P63/mmc V2AlC(0001) on Ia-3 Gd2O3(110) by ML-r2SCAN+rVV10 with HSE06 band edges (remark: this method failed a lab check; 4f levels left out) -> barrier height Φ_Bn 1.2 eV